Formula	Method	Interfacial energy per unit area (γ_int) [J m⁻²]
In2AsP(001)–zirconium diboride interface	ML-DFT-r2SCAN	1.38
indium arsenide (001)–Pt3Si interface	ML-DFT-r2SCAN	0.56